Estimates from a network trained on simulations for materials that may not exist (not simulated directly)

When alumina with a crystalline Cr3Ir metal gate, with 7 interfacial O atoms per nm² is calculated with ML-r2SCAN (remark: a learned potential made the glass), the work per unit area to separate the interface without relaxation is 1.58 J/m².

We ran ML-r2SCAN on Mo3Re on amorphous ZrO2 (remark: a learned potential made the glass) and found that its work per unit area to separate the interface without relaxation is 2.99 J/m².

We ran ML-r2SCAN on alumina with a largely disordered AuTl metal gate (remark: a learned potential made the glass) and found that its work per unit area to separate the interface without relaxation is 0.38 J/m².

When zirconia with a crystalline IrReC2 metal gate, with 7 interfacial O atoms per nm² is calculated with ML-r2SCAN (remark: a learned potential made the glass), the work per unit area to separate the interface without relaxation is 2.52 J/m².

We ran ML-r2SCAN on zirconia with a crystalline Mo3Pb metal gate (remark: a learned potential made the glass) and found that its work per unit area to separate the interface without relaxation is 1.40 J/m².

We ran ML-r2SCAN on hafnium silicate with an IrNb metal gate (remark: a learned potential made the glass) and found that its work per unit area to separate the interface without relaxation is 2.04 J/m².

When Au3Sb on amorphous ZrO2 is calculated with ML-r2SCAN (remark: a learned potential made the glass), the work per unit area to separate the interface without relaxation is 0.47 J/m².

When silica with a Ba3Y metal gate is calculated with ML-r2SCAN (remark: a learned potential made the glass), the work per unit area to separate the interface without relaxation is 3.16 J/m².

We ran ML-r2SCAN on alumina with a crystalline Mo3TaC4 metal gate (remark: a learned potential made the glass) and found that its work per unit area to separate the interface without relaxation is 1.02 J/m².

We ran ML-r2SCAN on Ni3Ru on amorphous HfSiO4 (remark: a learned potential made the glass) and found that its work per unit area to separate the interface without relaxation is 1.10 J/m².

When zirconia with a crystalline Tc3Au metal gate is calculated with ML-r2SCAN (remark: a learned potential made the glass), the work per unit area to separate the interface without relaxation is 1.91 J/m².

When zirconia with a crystalline Zr3ScC4 metal gate, with 2 interfacial O atoms per nm² is calculated with ML-r2SCAN (remark: a learned potential made the glass), the work per unit area to separate the interface without relaxation is 4.40 J/m².

When Mg3Hf on amorphous ZrO2 with 7 O/nm² between them is calculated with ML-r2SCAN (remark: a learned potential made the glass), the work per unit area to separate the interface without relaxation is 3.33 J/m².

We ran ML-r2SCAN on hafnium oxide with a vanadium antimonide metal gate (remark: a learned potential made the glass) and found that its work per unit area to separate the interface without relaxation is 0.60 J/m².

We ran ML-r2SCAN on zirconia with a WV metal gate (remark: a learned potential made the glass) and found that its work per unit area to separate the interface without relaxation is 3.53 J/m².

We ran ML-r2SCAN on hafnium oxide with a crystalline MgZr metal gate (remark: a learned potential made the glass) and found that its work per unit area to separate the interface without relaxation is 2.94 J/m².